Surrogate-model predictions for possibly hypothetical materials (not calculations)

* Bi2Te2S (R-3m), F on Te's site: ML-r²SCAN+rVV10 with HSE06 band edges (remark: further charges may be stable) (-1/0) charge transition level above the VBM 0.82 eV